Estimated by a model fitted to DFT

film of YRh2(111) on Mo2C(010) by ML-predicted r2SCAN+rVV10 => work per unit area to separate the interface into two free surfaces 3.89 J/m²
P63/mmc Os(10-11) on Pbcm PbO(100) by ML-predicted r2SCAN+rVV10 (remark: this method failed a lab check: work of separation) => work per unit area to separate the interface into two free surfaces 1.06 J/m²
Fm-3m Co2MnGa(110) on Cmcm TaB(010) by ML-predicted r2SCAN+rVV10 => work per unit area to separate the interface into two free surfaces 5.02 J/m²
film of TiSe(10-10) on TiRe(110) by ML-predicted r2SCAN+rVV10 => work per unit area to separate the interface into two free surfaces 3.07 J/m²